Estimates, from a fitted model

# ML-estimated elastic constant C12 [GPa]; ML-estimated Debye temperature θ_D [kelvins]; ML-estimated thermal conductivity [W/(m K)]; ML-estimated linear thermal expansion coefficient [ppm/K]; ML-estimated formation enthalpy [eV/atom]
SnRu3 is 180, 339, 22, 9.9, 0.02
Gd<sub>4</sub>Ni<sub>7</sub>Ir<sub>4</sub> is 110, 255, 16, 9.7, -0.48
W0.6Si0.4 is 200, 451, 15, 7.4, -0.20
Hf<sub>0.23</sub>W<sub>0.69</sub>Se is 48, 209, 2.4, 10.2, -0.68
BaRbF<sub>3</sub> is 22, 245, 1.9, 22.9, -3.64
Li3N0.8Al0.2 is 30, 608, 22, 24.2, -0.38
Ni2TeO4 is 69, 399, 3.1, 12.2, -1.22
Zn<sub>0.74</sub>Fe<sub>0.18</sub>Mg<sub>0.02</sub>Mn<sub>0.06</sub>Al<sub>2</sub>O<sub>4</sub> is 170, 738, 7.7, 6.4, -3.04